# ML estimates for known or invented materials (not calculations)

* CdMgSe (Cd fraction 0.5)/AlSb on a (001) InAs substrate: ML-HSE06 with spin–orbit coupling (remark: this method failed a lab check) barrier height for electrons going from Cd0.5Mg0.5Se to AlSb 0.84 eV
* Cs2NiSe16 (P42/nbc), (110) surface plane: ML-r2SCAN+rVV10 surface energy per unit area 0.23 J/m2
* Ba4Cu5Ag (Amm2): ML-r²SCAN incompressibility 27.8 GPa
* Cu2MnSiS4 (I-42m), v_Si migration, ion charge: 2, path: the easiest: ML-r2SCAN+rVV10 on a learned potential's paths migration energy ΔE_m 1.47 eV
* Ca4Zn3Ga (R-3m): ML-r²SCAN predicted band gap 0.00 eV
* Mg2Ir5ZnP2 (P4/mbm): ML-r²SCAN modulus of elasticity in shear 88 GPa
* V3Ir/H-terminated diamond(110) contact: ML-r2SCAN with HSE06 band edges (remark: this method failed a lab check) n-type Schottky barrier height 4.73 eV
* GaPSb (Sb fraction 0.8125)/In0.0625Ga0.9375As0.0625Sb0.9375 on a (001) InP substrate: ML-HSE06 with spin–orbit coupling (remark: this method failed a lab check) barrier height for holes going from GaP0.1875Sb0.8125 to In0.0625Ga0.9375As0.0625Sb0.9375 -0.21 eV
* Hf0.5La0.25Zr0.15Si0.1O1.875 glass: ML-r2SCAN+rVV10 (remark: a learned potential made the glass) mass density ρ_m 7.33 g/cm³
* V(110) on BiOCl(001) (matlockite structure): ML-r2SCAN+rVV10 with HSE06 band edges n-type Schottky barrier height 0.04 eV
* Sr3CoScO6 (R-3c): ML-r2SCAN+U m_e* 8.2 m₀
* BN(0001) (P63/mmc)/Fe3Al(100) (Fm-3m) stack: ML-r2SCAN+rVV10 (remark: this method failed a lab check) W_sep 0.64 J/m2
* Mo3P/diamond(111) contact: ML-r2SCAN with HSE06 band edges (remark: this method failed a lab check) n-type Schottky barrier height 4.22 eV
* AuPSb (I4/mmm): ML-GGA-PBEsol modulus of elasticity in shear 28.6 GPa
* Fr2AgF4 (Cmce), (100) surface: ML-r²SCAN VBM depth below vacuum 4.39 eV
* Li5CoO2S (P4/mmm): ML-r²SCAN (remark: without LO-TO splitting) maximum zone-center phonon frequency (no LO-TO splitting) 752 cm^-1